## NiLa2Ge4 [Amm2, orthorhombic]
ML-DFT-r2SCAN results
interband ε2 (3 eV): 14.3

## Ga2Au4La3 [C2/m, monoclinic]
ML-DFT-r2SCAN results
interband ε2 (3 eV): 7.23

## Fe10TaSc2Si2C [P3m1, trigonal]
ML-DFT-r2SCAN results
interband ε2 (3 eV): 15.6

## NiCo2Ta [P4/mmm, tetragonal]
ML-DFT-r2SCAN results
interband ε2 (3 eV): 29.4

## La2Y2In8Cu3Ge3Pd2 [I4mm, tetragonal]
ML-DFT-r2SCAN results
interband ε2 (3 eV): 15.3

## Ba10Ge3As3 [P-62m, hexagonal]
ML-DFT-r2SCAN results
interband ε2 (3 eV): 10.2

## MnCr4Mo3 [P4/mmm, tetragonal]
ML-DFT-r2SCAN results
interband ε2 (3 eV): 28.4

## AlAg6Ca12 [Im-3, cubic]
ML-DFT-r2SCAN results
interband ε2 (3 eV): 3.30